A fitted model's guesses for real and hypothetical materials.

With ML-r²SCAN, we obtain for Ba4Ir3Ag in Pm an estimated band gap of 0.00 eV. With ML-r2SCAN+rVV10, we obtain for bilayer YCI (remark: this method failed a lab check) a work of separation of 0.238 J/m². Calculations on H12C16N4O5 in Cc, No. 9 with ML-r2SCAN+rVV10 yield a formation energy of -0.10 eV/atom. With ML-r2SCAN+rVV10 with HSE06 band edges, we obtain for Cmcm LaRh(010) on P-1 Fe3Al2Si3(001) (remark: this method failed a lab check) an electron barrier of 0.92 eV. With ML-r²SCAN, we obtain for a neutral Se vacancy in AgZn2FeSe4 in I-42m, No. 121 (Se-rich chemical potentials) a formation energy of 2.67 eV. Calculations on HfZrO4 on MoTe2 monolayer with ML-r2SCAN with hybrid band edges (remark: a learned potential made the glass; this method failed a lab check) yield an electron barrier of 1.51 eV. With ML-r2SCAN+rVV10, we obtain for TmMg(100) on top of MgBr2(0001) (remark: this method failed a lab check) a work of separation of 0.26 J/m². With ML-r2SCAN+D3, we obtain for a-As29Sb5Te66 (remark: a learned potential made the glass) a formation energy of 0.11 eV/atom. Calculations on Ge17H12N2O in P-1, No. 2 with ML-r2SCAN+rVV10 yield a hole mass of 0.93 m_e. Calculations on a VCu3Ni12Ge4(10-11) slab in P3m1, No. 156 with an ML model of the study of adsorption in HSE06 (starting from r2SCAN+rVV10's structures) yield an adsorption energy of O by HSE06 of -0.60 eV. Calculations on a TiSn15S32(20-25) slab in R-3m, No. 166 (from the bulk band edges) with ML-HSE yield an ionization energy of 6.84 eV. Calculations on P63mc ZnO(11-20) on I41/a SrZnF4(001) with ML-r2SCAN+rVV10 with HSE06 band edges yield a valence offset (film less substrate) of 2.61 eV. With ML-r²SCAN, we obtain for VSbMoWO11 in C2/c, No. 15 (temp. 300 K) an isotopically pure lattice thermal conductivity of 4.2 W/(m K). With ML-HSE, we obtain for BaAg2SiTeS3 in P1, No. 1 an electronic permittivity of 5.95. With an ML model of a learned potential, we obtain for a-Si0.64Ti0.36O1.687N0.209 a density of 2.80 g/cm³. Calculations on a S dopant on an As site in As2Te3O11 in P-1, No. 2 with ML-r2SCAN with HSE06 band edges (remark: further charges may be stable) yield a transition level above valence band (+1/0) of 3.23 eV. With ML-r2SCANh, we obtain for RbHf6(CN2)2F21 in Cm, No. 8 (remark: without LO-TO splitting) a highest zone-center phonon frequency of 2264 cm-1. Calculations on Co4Ni2Rh3 in C2/m, No. 12 with ML-r²SCAN yield a bulk modulus of 218 GPa. With an ML model of a dielectric-dependent hybrid with spin–orbit coupling, we obtain for a β-Al0.25In0.5Ga1.25O3/β-Al0.5In0.5GaO3 heterostructure, strained to β-Al0.25Ga1.75O3 (−201) (remark: this method failed a lab check) a hole barrier from the first layer into the second of -0.04 eV. With ML-r2SCAN+rVV10, we obtain for Ti(0001) on RuO2(100) (rutile structure) (remark: this method failed a lab check) a work of separation of 6.26 J/m². With ML-r²SCAN, we obtain for Ru with Br in solid solution (400 K) a free energy of segregation to grain boundaries of -1.63 eV. Calculations on La migration by the vacancy mechanism in La3TaO7 in Cmcm (charge: 3, path: the easiest) with ML-r2SCAN on a learned potential's paths yield a migration barrier of 1.88 eV. Calculations on a neutral S vacancy in ErZrS3 in R-3, No. 148 (S-rich chemical potentials) with ML-r2SCAN+rVV10 yield a formation energy of 4.76 eV. With ML-r2SCAN0, we obtain for Rb2GaFeO6 in Pnnm, No. 58 a static dielectric constant of 7.6.